# Properties predicted by machine learning for materials that may not exist (not first-principles results)

ML-r2SCAN + spin-orbit coupling gives Li6Ni3B4O12 (C2/c) a SOC-induced spin-splitting parameter α (conduction band) of 0.000 eV Å.
ML-r2SCAN + spin-orbit coupling predicts that C38H20F4O2 (P-1) has a SOC-induced spin-splitting parameter α (conduction band) of 0.000 eV Å.
ML-r2SCAN + spin-orbit coupling gives Ca4BaSe5 (R-3) a SOC-induced spin-splitting parameter α (conduction band) of 0.000 eV Å.
ML-r2SCAN + spin-orbit coupling gives Ba4TeSe3 (Pm) a SOC-induced spin-splitting parameter α (conduction band) of 0.085 eV Å.
ML-r2SCAN + spin-orbit coupling gives NaSr4Sb3MoO15 (P-1) a SOC-induced spin-splitting parameter α (conduction band) of 0.000 eV Å.
ML-r2SCAN + spin-orbit coupling predicts that Ge11H15InF2 (P-1) has a SOC-induced spin-splitting parameter α (conduction band) of 0.000 eV Å.
ML-r2SCAN + spin-orbit coupling predicts that RuDyRbOF5 (P-1) has a SOC-induced spin-splitting parameter α (conduction band) of 0.000 eV Å.
ML-r2SCAN + spin-orbit coupling gives DySn2O4 (Pnma) a SOC-induced spin-splitting parameter α (conduction band) of 0.000 eV Å.
ML-r2SCAN + spin-orbit coupling predicts that AgGa5Te4S4 (P-42m) has a SOC-induced spin-splitting parameter α (conduction band) of 0.237 eV Å.
ML-r2SCAN + spin-orbit coupling gives InSeO4H (P-1) a SOC-induced spin-splitting parameter α (conduction band) of 0.000 eV Å.
ML-r2SCAN + spin-orbit coupling gives Bi2LiS3F (P2_1/m) a SOC-induced spin-splitting parameter α (conduction band) of 0.000 eV Å.
ML-r2SCAN + spin-orbit coupling predicts that Bi3YS6 (R-3) has a SOC-induced spin-splitting parameter α (conduction band) of 0.000 eV Å.
ML-r2SCAN + spin-orbit coupling predicts that SrZnTi2O6 (C2/c) has a SOC-induced spin-splitting parameter α (conduction band) of 0.000 eV Å.
ML-r2SCAN + spin-orbit coupling gives Si5H11O6As (P-1) a SOC-induced spin-splitting parameter α (conduction band) of 0.000 eV Å.
ML-r2SCAN + spin-orbit coupling predicts that C30Na32N2O2S2Si2 (P-1) has a SOC-induced spin-splitting parameter α (conduction band) of 0.000 eV Å.
ML-r2SCAN + spin-orbit coupling gives YLaK2O4 (P2/m) a SOC-induced spin-splitting parameter α (conduction band) of 0.000 eV Å.
ML-r2SCAN + spin-orbit coupling predicts that SnLu2O4 (I4/m) has a SOC-induced spin-splitting parameter α (conduction band) of 0.000 eV Å.
ML-r2SCAN + spin-orbit coupling gives BeRb3H5 (I4/mcm) a SOC-induced spin-splitting parameter α (conduction band) of 0.000 eV Å.
ML-r2SCAN + spin-orbit coupling gives C6Li4O2BrI (P2_1) a SOC-induced spin-splitting parameter α (conduction band) of 0.084 eV Å.
ML-r2SCAN + spin-orbit coupling gives SnOF2 (P4/mmm) a SOC-induced spin-splitting parameter α (conduction band) of 0.000 eV Å.
ML-r2SCAN + spin-orbit coupling predicts that ReBiCaO6 (P-42_1m) has a SOC-induced spin-splitting parameter α (conduction band) of 0.454 eV Å.
ML-r2SCAN + spin-orbit coupling gives Tl3BSe2S (P2_1/m) a SOC-induced spin-splitting parameter α (conduction band) of 0.000 eV Å.
ML-r2SCAN + spin-orbit coupling gives Ca3Ga3N5 (P-1) a SOC-induced spin-splitting parameter α (conduction band) of 0.000 eV Å.
ML-r2SCAN + spin-orbit coupling predicts that AgGa2In2AlTe8 (P-42m) has a SOC-induced spin-splitting parameter α (conduction band) of 0.265 eV Å.